Machine-learning estimates, not calculations

Within ML-estimated r²SCAN+rVV10, Fm-3m ThSe(100)/Fm-3m HfC(100) is found to have a work of separation of 1.3 J/m².
Pm-3n Nb3Au(100)/Fm-3m Rb2SnCl6(100) was studied in ML-estimated r²SCAN+rVV10 (remark: this method failed a lab check: work of separation), where its work of separation equals 0.61 J/m².
Fm-3m Cu(110)/P21/m NbSe3(001) was studied in ML-estimated r²SCAN+rVV10, where its work of separation equals 1.65 J/m².
Im-3m V(110)/P63mc CdSe(0001)A was studied in ML-estimated r²SCAN+rVV10 (remark: this method failed a lab check: work of separation), where its work of separation equals 2.48 J/m².
Within ML-estimated r²SCAN+rVV10, P63/mmc Mg(0001)/Pm-3m Fe4N(100) is found to have a work of separation of 2.48 J/m².
Within ML-estimated r²SCAN+rVV10, Pm-3m PrMg(100)/Fd-3m LiZn(111) is found to have a work of separation of 1.35 J/m².
Within ML-estimated r²SCAN+rVV10, Al(001) in contact with lithium metasilicate-structured Li2SiO3(100) (remark: this method failed a lab check: a work of adhesion's change between two substrates) is found to have a work of separation of 0.47 J/m².
Within ML-estimated r²SCAN+rVV10, P63/mmc Ti2InN(0001) on P63/mmc BaAgSb(0001) (remark: this method failed a lab check: work of separation) is found to have a work of separation of 0.66 J/m².
Pnma Ir3Si4(100)/Pnma Mg2SiO4(101) was studied in ML-estimated r²SCAN+rVV10 (remark: this method failed a lab check: work of separation), where its work of separation equals 1.73 J/m².
Within ML-estimated r²SCAN+rVV10, Pm-3m LiTl(100)/Fm-3m ZrB12(100) is found to have a work of separation of 2.45 J/m².
Pm-3m Cu3Au(110)/I41/amd TiO2(112) was studied in ML-estimated r²SCAN+rVV10 (remark: this method failed a lab check: work of separation), where its work of separation equals 0.87 J/m².
R-3m PdCoO2(0001) on P42/nmc HfO2(101) was studied in ML-estimated r²SCAN+rVV10 (remark: this method failed a lab check: work of separation), where its work of separation equals 2.27 J/m².
Fm-3m NiSi2(111)/P3121 GeO2(10-10) was studied in ML-estimated r²SCAN+rVV10 (remark: this method failed a lab check: work of separation), where its work of separation equals 2.34 J/m².
Pnma Pd3B(001)/Pnma La2TiO5(001) was studied in ML-estimated r²SCAN+rVV10 (remark: this method failed a lab check: work of separation), where its work of separation equals 1.74 J/m².
Within ML-estimated r²SCAN+rVV10, R-3c CaCO3(10-14)/Immm Na2PtO2(011) is found to have a work of separation of 0.79 J/m².
Pnma P2O5(100)/Ia-3 AgSbF6(110) was studied in ML-estimated r²SCAN+rVV10, where its work of separation equals 0.32 J/m².
Within ML-estimated r²SCAN+rVV10, Pm-3m SmRh(100)/Pm-3m Pd3Sn(111) is found to have a work of separation of 3.25 J/m².
Pm-3n Cr3Si(100)/Fm-3m ErSb(100) was studied in ML-estimated r²SCAN+rVV10, where its work of separation equals 2.82 J/m².
Within ML-estimated r²SCAN+rVV10, R-3m PdCoO2(0001) on P-1 Mg2V2O7(001) (remark: this method failed a lab check: work of separation) is found to have a work of separation of 1.81 J/m².
V(110) on BaO(110) (rock salt structure) was studied in ML-estimated r²SCAN+rVV10 (remark: this method failed a lab check: a work of adhesion's change between two substrates), where its work of separation equals 1.84 J/m².
Within ML-estimated r²SCAN+rVV10, P63/mmc Ti(0001)/P-3m1 ZrTe2(0001) is found to have a work of separation of 1.96 J/m².
Fm-3m LaS(100)/Fm-3m Li2S(110) was studied in ML-estimated r²SCAN+rVV10 (remark: this method failed a lab check: work of separation), where its work of separation equals 0.54 J/m².
Within ML-estimated r²SCAN+rVV10, Pm-3m YbHg(100)/Pna21 ZnCl2(100) (remark: this method failed a lab check: work of separation) is found to have a work of separation of 1.75 J/m².
Within ML-estimated r²SCAN+rVV10, Pb(111) in contact with rock salt-structured HfN(001) (remark: this method has passed no lab check, and failed one on pairs that react) is found to have a work of separation of 1.47 J/m².